Estimates, from a fitted model

For each compound: ML-estimated band-gap energy [electronvolts]; ML-estimated Young's modulus E [GPa]; ML-estimated volume per atom [Å³]
Sm(InS₂)₃ | 1.11 74 22.0
CuCo4NiO8 | 0.96 152 9.57
Tl₃Sb₀.₁₃Bi₁.₈₇Cl₉ | 2.90 23.0 29.5
K₁.₄₇Mg₀.₅₃O | 2.15 37.7 21.0
Li₂HoCu₃Te₄ | 0.96 57 22.6
K₁₀Zn₄Sn₄Se₁₇ | 2.21 28.4 29.0
AgAl₀.₉₇In₀.₀₃Te₂ | 2.18 46.0 29.7
MoS0.43Se1.57 | 1.66 85 19.59
CsLi₂YTe₅O₁₄ | 3.68 58 15.93
NaCo₂SbS₆ | 1.16 51 20.4
P21/c LaMgEu5S10 | 1.50 78 22.9
Ba₂.₉₉Ca₀.₀₁Sm₂P₄S₁₆ | 3.28 43.8 25.0
PS₀.₇Se₀.₃ | 2.50 19.1 24.3
CaZn₂MoO₆ | 3.23 117 12.33
Eu3Ag2Si2S8 | 2.32 58 22.7
In0.5P0.32Ga0.68As0.5 | 0.89 84 23.2
SiTa₂O₆ | 1.41 217 11.44
BaLiAs | 1.31 62 26.9
Tl₂Ga₂TeS₃ (#15) | 2.07 37.7 26.1
CuIn₀.₉Ga₀.₁Se₂ | 1.06 60 24.0
CdNi₀.₈Cu₀.₂C₄N₄ | 3.47 24.2 18.78
Ag₅.₈₅Cu₀.₁₅ZnSe₄ | 0.87 41.0 21.4
Mn0.1Zn0.9SiN2 | 4.02 285 10.59
ZnP₀.₀₈I₁.₉₂O₆ | 3.84 41.4 14.77
Yb3B5O12 | 4.68 239 9.85
Zn₂AsN₃ | 2.85 219 11.62
KBaSeF | 3.89 47.3 27.5
Cu₁.₉₇₄Ag₀.₁₂₆Zn₁.₀₂Ge₀.₇₇Si₀.₂Se₄ | 1.48 73 21.7
Ibam AuScSe2 | 1.28 51 23.6
P63mc CaZnTeO | 2.83 67 21.2
AgAl₀.₉₅Ga₀.₀₅Te₂ | 2.16 46.3 29.5
Cu₂In₀.₂Si₀.₈S₃ | 2.30 82 18.29